Estimated by a model fitted to DFT

monoclinic HfO2, Ba_Hf-V_Hf pair; ML-predicted HSE06; binding energy (positive if they attract) (between neutral defects) 2.66 eV